Surrogate-model predictions

* P63/mmc Ti2AlN (0001)/P4/mmm FeNi (001) interface: surrogate r²SCAN+rVV10 work of separation 5.11 J/m²
* Cmcm YGe (010)/Pnma YCuS2 (100) interface: surrogate r²SCAN+rVV10 (remark: this method failed a lab check: work of separation) work of separation 1.11 J/m²
* C2/c LaNbO4 (110)/Fm-3m Na2O (111) interface: surrogate r²SCAN+rVV10 work of separation 1.13 J/m²
* Be (0001) deposited on TiO2-terminated BaTiO3 (001): surrogate r²SCAN+rVV10 (remark: this method failed a lab check: a work of adhesion's change between two substrates) work of separation 1.31 J/m²
* P63/mmc Ta2GaC (0001)/I4/mmm Hf3Te2 (001) interface: surrogate r²SCAN+rVV10 work of separation 1.74 J/m²
* Pnnm CuSe2 (010)/Fd-3m ZrW2 (110) interface: surrogate r²SCAN+rVV10 work of separation 3.76 J/m²
* Al3Sc (111) deposited on V2O5 (001): surrogate r²SCAN+rVV10 (remark: this method failed a lab check: a work of adhesion's change between two substrates) work of separation 2.67 J/m²
* P63/mmc SrCuAs (10-12)/Fm-3m NaBr (110) interface: surrogate r²SCAN+rVV10 work of separation 0.81 J/m²
* P4/nmm ZrS(001) on Fd-3m PrPt2(110): surrogate r²SCAN+rVV10 work of separation 1.46 J/m²
* Pt (111) deposited on Mo2C (110): surrogate r²SCAN+rVV10 (remark: this method has passed no lab check, and failed one on pairs that react) work of separation 4.54 J/m²
* Fm-3m Fe3Al (100)/P63/mmc Ti2AlN (0001) interface: surrogate r²SCAN+rVV10 work of separation 4.25 J/m²
* Pnnm PtGe2 (110)/Fm-3m PbS (100) interface: surrogate r²SCAN+rVV10 (remark: this method failed a lab check: work of separation) work of separation 0.59 J/m²
* Pm-3m YZn (111)/Fm-3m HoTe (100) interface: surrogate r²SCAN+rVV10 work of separation 1.58 J/m²
* P6/mmm MgB2 (10-11)/Pm-3m TiRe (111) interface: surrogate r²SCAN+rVV10 work of separation 3.87 J/m²
* Sr (001) deposited on B-terminated VB2 (0001): surrogate r²SCAN+rVV10 (remark: this method has passed no lab check, and failed one on pairs that react) work of separation 2.61 J/m²
* Fm-3m VN (100)/Fm-3m Au (111) interface: surrogate r²SCAN+rVV10 work of separation 1.31 J/m²